Estimates from a network trained on simulations for possibly hypothetical materials:

compound; functional; remark; electron barrier [eV]
Ni2In on O-terminated diamond(110); ML-r2SCAN with HSE06 band edges; this method failed a lab check; 3.63
ScH2 on InGaP2(110); ML-r2SCAN with HSE06 band edges; this method failed a lab check; 0.66
Ti3SiC2 on Ge(100); ML-r2SCAN with HSE06 band edges; this method failed a lab check; 0.47
MoNi3 on O-terminated diamond(110); ML-r2SCAN with HSE06 band edges; this method failed a lab check; 3.60
CrB on CdS(0001); ML-r2SCAN with HSE06 band edges; this method failed a lab check; -0.09
HfAl3 on diamond(001); ML-r2SCAN with HSE06 band edges; this method failed a lab check; 4.14
Y3Si5 on AlGaN2(0001); ML-r2SCAN with HSE06 band edges; this method failed a lab check; 1.28
Nb3Te on ZnTe(001); ML-r2SCAN with HSE06 band edges; this method failed a lab check; 1.33